# Properties predicted by machine learning for known or invented materials (not simulated directly)

crystal, theory, remark, effective work function [eV]
"Co₃Ni–a-ZrO₂ interface, with 7 O/nm² at the interface", ML-r2SCAN meta-GGA, a learned potential made the glass; this method failed a lab check, 5.24